Surrogate-model predictions

I4/m Ga2Te5(100) on I-42d CaGeN2(110) by ML-r2SCAN+rVV10 => work per unit area to separate the interface into two free surfaces 0.61 J/m^2
B2 VTc (100) on a δ-ZnCl2 (100) substrate by ML-r2SCAN+rVV10 (remark: this method failed a lab check: work of separation) => work per unit area to separate the interface into two free surfaces 1.89 J/m^2
Pnma GeSe(100) on R-3m YOF(0001) by ML-r2SCAN+rVV10 => work per unit area to separate the interface into two free surfaces 0.33 J/m^2
tetragonal MnIr (110) on a monoclinic ZnSiO3 (110) substrate by ML-r2SCAN+rVV10 (remark: this method failed a lab check: work of separation) => work per unit area to separate the interface into two free surfaces 1.66 J/m^2
cubic KZnF3 (110) on a perovskite YScO3 (001) substrate by ML-r2SCAN+rVV10 => work per unit area to separate the interface into two free surfaces 2.27 J/m^2
α-MoGe2 (001) on a tetragonal MnF2 (100) substrate by ML-r2SCAN+rVV10 (remark: this method failed a lab check: work of separation) => work per unit area to separate the interface into two free surfaces 0.88 J/m^2
fcc Al (110) on a L12 ScRh3 (110) substrate by ML-r2SCAN+rVV10 => work per unit area to separate the interface into two free surfaces 6 J/m^2
Ce (001) deposited on ZnAl2O4 (001) by ML-r2SCAN+rVV10 (remark: this method failed a lab check: a work of adhesion's change between two substrates) => reversible work per unit area to separate the interface into two free surfaces 1.79 J/m^2
hexagonal HfB2 (11-20) on an orthorhombic IrSi (011) substrate by ML-r2SCAN+rVV10 => work per unit area to separate the interface into two free surfaces 4.86 J/m^2
R-3m Sb(0001) on Im-3m Mo(111) by ML-r2SCAN+rVV10 => work per unit area to separate the interface into two free surfaces 2.81 J/m^2
C2/m Ga4GeO8(20-1) on R-3m Ba2PCl(01-12) by ML-r2SCAN+rVV10 => work per unit area to separate the interface into two free surfaces 0.79 J/m^2
MoSi2-type TaNi2 (112) on a bcc Nb (110) substrate by ML-r2SCAN+rVV10 => work per unit area to separate the interface into two free surfaces 4.54 J/m^2